# Neural-network predictions (not first-principles results)

When Al₂CaMg (#74) is calculated with ML-r2SCAN, the plasma frequency is 4.43 eV.
When the interface of InₓGa₁₋ₓAs (x = 0.125) with AlAs₁₋ₓPₓ (x = 0.1875), pseudomorphic on GaAs₀.₈₁₂₅Sb₀.₁₈₇₅(001) is calculated with ML-HSE06 with spin–orbit coupling (remark: this method failed a lab check), the conduction band lineup (AlAs₀.₈₁₂₅P₀.₁₈₇₅ measured from In₀.₁₂₅Ga₀.₈₇₅As) is 0.24 eV.
We ran ML-r2SCAN on TaCo₃ deposited on ZnTe (001) and found that its interface energy is 1.56 J/m2.
We ran ML-r2SCAN on the (111) face of V₂Nb₂C₃ (#12) and found that its electron work function is 3.82 eV.
When BaSr4O5 (C2/m) (at 300 K) is calculated with ML-r2SCAN, the isotopically pure κ_ph is 4.1 W/(m K).
We ran ML-r2SCAN+rVV10 on a-TiLaZrOx (Ti:La:Zr = 45:28:27) (remark: a learned potential made the glass) and found that its elastic modulus (E) is 110 GPa.
We ran an ML model of the study of adsorption in HSE06 (starting from r2SCAN's structures) on the (210) face of Sc₃NbN₄ (#221) and found that its HSE06 adsorption energy of CO is -1.37 eV.
When SnGeSeS (#147) is calculated with ML-r2SCAN, the average linear thermal expansivity at T = 300 K is 14.0 ×10⁻⁶ K⁻¹.
We ran ML-r2SCAN on CeBe2Ge2 (I4/mmm) and found that its plasma frequency is 3.32 eV.
When a-Al-Si-La-O-N (cation ratio Al:Si:La = 64:27:9, N/(N+O) = 0.5) is calculated with ML-r2SCAN+rVV10 (remark: a learned potential made the glass), the density is 3.49 g/cm^3.
When Ca₃V₂O₈ (112̄) [C2/m] covered by Au (111) [Fm3̄m] is calculated with ML-r2SCAN+rVV10 (remark: this method failed a lab check), the separation work is 0.67 J/m2.
When ErGa2 on Si(110) is calculated with ML-r2SCAN with HSE06 band edges (remark: this method failed a lab check; 4f levels left out), the φ_Bn is 0.43 eV.
When the interface of KTaO₃ with BaₓPb₁₋ₓHfO₃ (x = 0.5), pseudomorphic on K₀.₅Ag₀.₅Ta₀.₂₅Sb₀.₇₅O₃(001) is calculated with an ML model of a dielectric-dependent hybrid with spin–orbit coupling (remark: this method failed a lab check), the conduction band lineup (Ba₀.₅Pb₀.₅HfO₃ measured from KTaO₃) is 0.92 eV.
When RaPdIO₆ (#5) is calculated with ML-r2SCAN, the valence-band hole effective mass is 14.0 m₀.
We ran ML-r2SCAN on Dy6MoO12 (R-3) and found that its total (electronic + ionic) dielectric constant is 27.5.
When Sc2TeO5 (Pnma) is calculated with ML-r2SCAN, the bulk modulus B_0 is 122 GPa.
We ran ML-r2SCAN on the (013) face of Sr₂ZnS₃ (#62) and found that its VBM depth below vacuum is 4.66 eV.
When LaRu₃Si₂ (#191) is calculated with ML-r2SCAN, the ΔE_f is -0.68 eV per atom.
When Se₆H₄AgNO₂ (#14) is calculated with ML-r2SCAN+rVV10, the bulk modulus B_0 is 18.7 GPa.
When InTi₂N₃ (#36) is calculated with ML-r2SCAN, the κ_L (avg., isotopically pure, 300 K, r2SCAN-BTE) is 15.6 W/(m K).
We ran ML-r2SCAN on Ca₂ZrIrO₆ (#63) and found that its predicted energy band gap is 0.00 eV.
We ran ML-r2SCAN+rVV10 on GaSe (0001) [P6̄m2] covered by Na₂O (111) [Fm3̄m] (remark: this method failed a lab check) and found that its separation work is 0.25 J/m2.
We ran ML-HSE06 on AlNi₂F₈ (#1) and found that its predicted energy band gap is 2.20 eV.
When Ba₃SrSc₈Sn₄N₁₆ (#2) is calculated with ML-HSE06, the predicted energy band gap is 2.66 eV.